Approximate values: calculated results with some random noise added.

The approximate r2SCAN (Ansatz, on a learned potential's structure, mesh ang: 32) number for the GB segregation energy E_seg per defect of the Cu Σ17(410) GB with a loose-site vacancy is about -0.22 eV.
When Ag dissolved in Ir at 850 K is treated with approximate r2SCAN, the GB segregation energy at the energetically preferred site is about -1.1 eV.
The approximate r2SCAN data give the GB segregation energy E_seg per defect for a (101̄1) grain boundary in Ru with interstitial O at site 2 and substitutional O at the tight site as about -1.43 eV.
The predicted E_c − ε(-3/-2) for the Si–vacancy pair (v_Ge–Si_Ge) in diamond-cubic Ge (Fd3̄m), using approximate HSE06, is about 0.31 eV.
For a system consisting of migration of the La interstitial in HfSiO₄ (I4₁/amd, zircon-type, triply positive), the approximate r2SCAN E_m along [0 0 1] is about 1.8 eV.
Note on sample 4 of silicon contacted by amorphous Ti₀.₅₀Si₀.₅₀ with the Si atom at site 4 of plane 2 (adjacent to 1 Ti and 4 Si) replaced by Al: segregation energy relative to the bulk with approximate r2SCAN (VASP, relaxed, force limit: 0.01) is about -1.1 eV.
Turning to interstitial F next to interstitial F in InGaZnO4 (P2/m, an ordered alloy), the approximate HSE06 metastable E_c − ε(-1/0) amounts to about 0.48 eV.
Approximate HSE06 predicts the complex binding energy (positive if bound) for neutral pair from neutral constituents for Al on Hf's site next to La on Hf's site in monoclinic HfO2 (P21/c) (remark: the host may rearrange around Al_Hf–La_Hf(0)) to be about 2.16 eV.
Estimated interfacial segregation energy (Ge bulk reference) for substitutional C on the Ge site at the GaAs/Ge(110) interface (impurity sheet density 0.73×10¹⁴ cm⁻²) (approximate r2SCAN): about -0.25 eV.
The ε(0/+1) − E_v obtained with approximate PBE0 for the Zr-C pair (Zr_Si–C_Si) in α-quartz SiO₂ (P3₂21) is about 1.90 eV.
If you need the conduction band offset E_c(BeO) − E_c(LaCuOSe) for BeO(101̄0)/LaCuOSe(100), approximate r2SCAN+rVV10 with HSE06 band edges gives about 3.63 eV.
